Estimates, from a fitted model

# ML-estimated bandgap [electron volts]; ML-estimated volume per atom [Å³/atom]; ML-estimated melting point T_m [kelvin]; ML-estimated thermal expansion coefficient [10⁻⁶/K]
Mg3OsH3: 1.3 12.3 1029 18.3
La0.5Ba0.36Sr0.09Ca0.05FeO3: 1.4 12.2 1740 11.7
Re0.3Tc0.7H4NO4: 3.4 10.8 559 24.7
KSiAgSe3: 2.4 27 888 22.4
CaS0.98O0.02: 4.6 23 2684 13.6
Zn(LaO3)2: 3.9 13.4 1705 13.9
LiGa2CuSe4: 2.1 22 1231 9.8
CaMg0.6Sr0.4Si2O6: 7.6 11.7 1654 9.4
Ir0.728Os0.182Se2: 0.59 19.0 1491 9.2
Na2MnTeO6: 2.0 11.5 1291 16.3
CaTiS3: 0.78 20 1396 19.3
MnIn0.3Ga1.7S4: 3.3 22 1386 7.3
EuIr4Sn2Ge3.92Si0.08: 0.35 18.8 1557 8.4
LiIn0.4Ga1.6AgSe4: 2.1 24 1095 8.3
monoclinic K2AgSb3Se6 (P21/c): 1.4 29 787 25.1
Ba2Sn0.05Ge0.95Se4: 2.2 31 1428 15.7
Gd3Mn2Bi3P6O28: 2.6 12.9 1391 8.0
Zn0.7Hg0.3Se: 1.3 24 1395 6.9
Rb2Zn3Te4: 2.6 33 1124 22.7
K0.94Rb0.06Ag3Se2: 1.0 24 1065 28.3
Mg4As2O9: 5.7 11.4 1784 9.0
SrCl1.2Br0.8: 6.8 29 1042 26.3
K2Cd3SBr12: 3.2 32 642 30.8
GaVO4: 3.0 11.9 1305 7.5